Estimates for ideal, clean interfaces

At the ML-r2SCAN+rVV10 level, Pnma ZrPtGe(001) on R-3m NaErS2(10-14) (remark: this method failed a lab check: work of separation) shows a work of separation of 1.14 J/m².
At the ML-r2SCAN+rVV10 level, a MoP(0001)/Nb2O5(100) junction (remark: this method failed a lab check: work of separation) shows a work of separation of 2.58 J/m².
At the ML-r2SCAN+rVV10 level, an In(001)/RuGa2(001) junction (remark: this method failed a lab check: work of separation) shows a work of separation of 2.01 J/m².
According to ML-r2SCAN+rVV10, a CaH2(100)/PtS(101) junction has a work of separation of 1.9 J/m².
According to ML-r2SCAN+rVV10, a Rh(110)/β-W(100) junction has a work of separation of 5.89 J/m².
At the ML-r2SCAN+rVV10 level, a PtTe(0001)/Hf(0001) junction shows a work of separation of 2.35 J/m².
At the ML-r2SCAN+rVV10 level, a Nb3Si2(110)/tetragonal BaTiO3(110) junction (remark: this method failed a lab check: work of separation) shows a work of separation of 2.13 J/m².
At the ML-r2SCAN+rVV10 level, Cmcm TiSi2(021) on P6/mmm YB2(11-20) shows a work of separation of 2.37 J/m².
According to ML-r2SCAN+rVV10, a Th(111)/YSF(0001) junction (remark: this method failed a lab check: work of separation) has a work of separation of 0.97 J/m².
According to ML-r2SCAN+rVV10, a CuGaTe2(110)/AuBr(001) junction has a work of separation of 0.21 J/m².
At the ML-r2SCAN+rVV10 level, Fm-3m Co2FeSi(110) on P63/mmc Ti3Al(0001) shows a work of separation of 4.41 J/m².
At the ML-r2SCAN+rVV10 level, P63/mmc Sc2O2S(0001) on 4H SiC(0001)B shows a work of separation of 1.46 J/m².
According to ML-r2SCAN+rVV10, a SrZnF4(001)/Ag2O3(010) junction has a work of separation of 1.15 J/m².
According to ML-r2SCAN+rVV10, an YCo5(0001)/LaB6(111) junction has a work of separation of 2.91 J/m².
At the ML-r2SCAN+rVV10 level, a Ta3Al2C(100)/NiSi(001) junction shows a work of separation of 3.85 J/m².
At the ML-r2SCAN+rVV10 level, Pm-3m YbIn(111) on P63/mmc Tc(0001) shows a work of separation of 2.86 J/m².
At the ML-r2SCAN+rVV10 level, an Au(001)/PdSi(111) (MnP type) stack (remark: this method has passed no lab check, and failed one on pairs that react) shows a work of separation of 2.41 J/m².
At the ML-r2SCAN+rVV10 level, a La(001)/ZrN(001) (rock salt type) stack (remark: this method has passed no lab check, and failed one on pairs that react) shows a work of separation of 1.87 J/m².
According to ML-r2SCAN+rVV10, a Pa(110)/Ta(110) junction has a work of separation of 4.03 J/m².
At the ML-r2SCAN+rVV10 level, a ScAl3(111)/Ta4AlC3(0001) junction shows a work of separation of 3.78 J/m².
According to ML-r2SCAN+rVV10, a Ta5Si3(211)/Ta2Ni(101) junction has a work of separation of 4.62 J/m².
According to ML-r2SCAN+rVV10, a Ce(001)/V-terminated V3Si(001) (A15 type) stack (remark: this method has passed no lab check, and failed one on pairs that react) has a work of separation of 3.09 J/m².
At the ML-r2SCAN+rVV10 level, P4/mmm TaRu(101) on Fm-3m YB12(110) shows a work of separation of 5.16 J/m².
At the ML-r2SCAN+rVV10 level, a MoSi2(101)/PtCoO2(01-12) junction shows a work of separation of 2.76 J/m².